Compound, Functional, Remark, n-type Schottky barrier height [eV]
Pm-3m NdZn(100) on P21/m V2O5(001), ML-r2SCAN+rVV10 with HSE06 band edges, this method failed a lab check; 4f levels left out, 0.15
"Ni3Sn4(001) (C2/m) deposited on AlSb(111)A (F-43m), lattice match 2", ML-r2SCAN+rVV10 with HSE06 band edges, this method failed a lab check, 1.02